Surrogate-model predictions

At the ML-r²SCAN+rVV10 level, the W(111) (Im-3m)/tetragonal SrWO4(001) interface (remark: this method failed a lab check: work of separation) shows an ideal work of separation (W_sep) of 1.8 J/m^2. According to ML-r²SCAN+rVV10, Fm-3m Cu(100) on Fm-3m ScN(100) (remark: this method failed a lab check: work of separation) has an ideal work of separation (W_sep) of 1.59 J/m^2. At the ML-r²SCAN+rVV10 level, the cubic TbZn(100)/tetragonal Nb5Si3(100) interface shows an ideal work of separation (W_sep) of 3.39 J/m^2. At the ML-r²SCAN+rVV10 level, the hexagonal Cr2AlC(0001)/tetragonal Sr4As2O(001) interface (remark: this method failed a lab check: work of separation) shows an ideal work of separation (W_sep) of 1.5 J/m^2. According to ML-r²SCAN+rVV10, Fm-3m Na2O(111) on R-3m KDyS2(0001) has an ideal work of separation (W_sep) of 0.6 J/m^2. According to ML-r²SCAN+rVV10, P-62m TaN(10-11) on Im-3m K(100) has an ideal work of separation (W_sep) of 0.92 J/m^2. According to ML-r²SCAN+rVV10, the tetragonal Nb5Se4(110)/cubic Ir(100) interface has an ideal work of separation (W_sep) of 2.95 J/m^2. At the ML-r²SCAN+rVV10 level, the cubic Cu(100)/orthorhombic LaOS(111) interface (remark: this method failed a lab check: work of separation) shows an ideal work of separation (W_sep) of 1.16 J/m^2. According to ML-r²SCAN+rVV10, the rhombohedral Ni3Se2(10-11)/cubic Co2MnAl(110) interface has an ideal work of separation (W_sep) of 2.13 J/m^2. At the ML-r²SCAN+rVV10 level, the cubic CuAu3(110)/rhombohedral KTbS2(10-14) interface (remark: this method failed a lab check: work of separation) shows an ideal work of separation (W_sep) of 1.24 J/m^2. According to ML-r²SCAN+rVV10, Pm-3m ScAl3(110) on R-3m PdCoO2(01-15) has an ideal work of separation (W_sep) of 3.64 J/m^2. According to ML-r²SCAN+rVV10, the hexagonal YbSi2(11-21)/cubic ThTe(111) interface has an ideal work of separation (W_sep) of 2.41 J/m^2. According to ML-r²SCAN+rVV10, the cubic TbTe(100)/hexagonal C(0001) interface has an ideal work of separation (W_sep) of 0.17 J/m^2. According to ML-r²SCAN+rVV10, the cubic Nb3Pt(100)/orthorhombic GeAsSe(001) interface (remark: this method failed a lab check: work of separation) has an ideal work of separation (W_sep) of 2.77 J/m^2. At the ML-r²SCAN+rVV10 level, the orthorhombic Sb2Se3(100)/tetragonal Cu2HgGeS4(001) interface shows an ideal work of separation (W_sep) of 0.33 J/m^2. At the ML-r²SCAN+rVV10 level, the cubic InSb(110)/tetragonal HgCdTe2(112) [zincblende (110)] interface shows an ideal work of separation (W_sep) of 0.91 J/m^2. At the ML-r²SCAN+rVV10 level, the trigonal IrGe4(10-11)/monoclinic Cu2GeS3(010) interface (remark: this method failed a lab check: work of separation) shows an ideal work of separation (W_sep) of 0.95 J/m^2. According to ML-r²SCAN+rVV10, F-43m CdS(100) on P-4m2 AlInP2(001) [zincblende (100)] has an ideal work of separation (W_sep) of 2.15 J/m^2. At the ML-r²SCAN+rVV10 level, the cubic ThP(100)/cubic GaAs(100) interface (remark: this method failed a lab check: work of separation) shows an ideal work of separation (W_sep) of 1.62 J/m^2. At the ML-r²SCAN+rVV10 level, P-6m2 ZrTe(11-20) on Fm-3m Pt(100) shows an ideal work of separation (W_sep) of 3.58 J/m^2. At the ML-r²SCAN+rVV10 level, the hexagonal PdTe(10-11)/orthorhombic SrCaGe(001) interface (remark: this method failed a lab check: work of separation) shows an ideal work of separation (W_sep) of 1.51 J/m^2. According to ML-r²SCAN+rVV10, the cubic LuMg(111)/cubic Ni(110) interface has an ideal work of separation (W_sep) of 4.04 J/m^2. According to ML-r²SCAN+rVV10, the tetragonal FeNi(100)/orthorhombic CaB2O4(001) interface (remark: this method failed a lab check: work of separation) has an ideal work of separation (W_sep) of 0.61 J/m^2. According to ML-r²SCAN+rVV10, Fm-3m Co2FeAl(111) on P41212 TeO2(110) (remark: this method failed a lab check: work of separation) has an ideal work of separation (W_sep) of 2.66 J/m^2.